Estimates, from a fitted model

Columns: ML-estimated fundamental band gap [eV]; ML-estimated thermal conductivity k [W/(cm K)]; ML-estimated characteristic Debye temperature [K]; ML-estimated volume modulus [GPa]
SnCeAgSe3 = 1.15 0.0067 202 47.3
H8C16Br2O2Cl2 (P21/c, No. 14) = 2.24 0.0235 222 10.9
Fe1.7Mg0.3GeO4 = 2.51 0.0370 504 159
CdH2C2O4 = 4.61 0.0174 276 26.0
CdSeS3 = 2.20 0.0099 216 32.9
Ni2As4(TeO6)3 = 3.61 0.0248 361 60
YbTlTe6P2 (P21, No. 4) = 0.56 0.0068 126 23.4
Te0.94S0.06 = 0.44 0.0126 150 19.9
ScB2ClO4 = 5.51 0.071 521 70
Ti0.04Zr0.96Se2 = 0.98 0.0498 218 36.1
GdOCl0.12Br0.88 = 5.49 0.0214 248 55
Ca2TiMoO6 = 0.78 0.0344 602 167
Cs2HfSe3 = 2.11 0.0068 131 19.1
CeMgS3 = 2.01 0.0176 320 67
Sr0.41P0.59 = 1.40 0.0194 316 49.3
SmB0.1In2.9O6 = 3.43 0.0332 396 166
CaTa3.6Nb0.4O11 = 4.30 0.0271 385 176
CuTi1.4Mn0.6S4 = 0.45 0.0117 343 85
FeSnSe = 0.36 0.0314 277 68
Tb0.96Gd0.04N = 1.43 0.065 456 172
Ba0.8K0.2O2 = 3.93 0.0125 294 61
Eu3P4O9 (Pnma) = 2.59 0.0299 323 54
bismuth selenochloride = 1.52 0.0098 149 30.0
Cs2AgBiI5.08Br0.92 = 1.98 0.00281 119 19.1
Ce3Co6Si5IO20 = 3.01 0.0261 453 120
SrIn2Se4 = 2.38 0.0106 196 32.5
Mn2InGeAsSe3 = 1.22 0.0152 217 47.0
K2GeSe3 = 2.28 0.0094 168 16.5
Mg3Si2Ag2S8 = 3.44 0.0090 306 56
K2TaAgTe4 = 1.53 0.0066 114 13.8
BaNa3HF6 = 9.13 0.0127 320 37.6
Rb0.94Cu0.06Cd4In5S12 = 2.32 0.0164 220 47.4